formula, space group, method, B0 [GPa]
Sr2ZrO2S2, "I4/mmm, No. 139", ML-r2SCAN, 92